These calculated values have been blurred a little, so none is exact.

Modelling 1L-HgI₂/1L-WSi₂N₄ with approximate r2SCAN+rVV10 with HSE06 band edges, one finds that the conduction band step from WSi₂N₄ to HgI₂ is about -0.94 eV.
Approximate r2SCAN+rVV10 with HSE06 band edges puts the conduction band step from ZrS₂ to Mo₀.₇₅W₀.₂₅S₂ for 1L-Mo₀.₇₅W₀.₂₅S₂/1L-ZrS₂ at about 0.96 eV.
With the approximate r2SCAN+rVV10 with HSE06 band edges functional, the conduction band step from ZrNBr to antimonene for 1L-antimonene/1L-ZrNBr works out to about 1.29 eV.
The value we adopt for the approximate r2SCAN+rVV10 with HSE06 band edges conduction band step from GaS to HfNBr of 1L-HfNBr/1L-GaS is -0.4 eV.
The approximate r2SCAN+rVV10 with HSE06 band edges prediction for the conduction band step from BiTeI to GeH of 1L-GeH/1L-BiTeI (remark: unreliable, as it has next to no gap) is about 1.9 eV.
We report the approximate r2SCAN+rVV10 with HSE06 band edges conduction band step from HfS₂ to LaOBr for 1L-LaOBr/1L-HfS₂ as 2.80 eV.
Here the conduction band step from BiTeBr to BiBrTe for BiBrTe on BiTeBr is given by approximate r2SCAN+rVV10 with HSE06 band edges as about 0.81 eV.
For 1L-ZrNBr/1L-phosphorene, the conduction band step from phosphorene to ZrNBr expected from approximate r2SCAN+rVV10 with HSE06 band edges is about -0.7 eV.
Property: conduction band step from GaS to Bi₂Se₃; system: 1L-Bi₂Se₃/1L-GaS; approximate r2SCAN+rVV10 with HSE06 band edges value: about -2.39 eV.
For a system consisting of 1L-Mo₀.₇₅W₀.₂₅S₂/1L-PtSeTe, the approximate r2SCAN+rVV10 with HSE06 band edges conduction band step from PtSeTe to Mo₀.₇₅W₀.₂₅S₂ is about -0.2 eV.
